Predictions of a model fitted to DFT for real and hypothetical materials (not first-principles results).

Q: What does ML-r²SCAN+rVV10 give for amorphous Zr87Co13 oxide (remark: a learned potential made the glass)?
A: The formation energy E_f is -3.5 eV atom⁻¹.

Q: What does ML-r²SCAN+rVV10 give for non-crystalline ZrO₂–La₂O₃–GeO₂ (80.4 mol% ZrO₂, 11.7 mol% La₂O₃, 7.8 mol% GeO₂) (remark: a learned potential made the glass)?
A: The formation energy E_f is -3.6 eV atom⁻¹.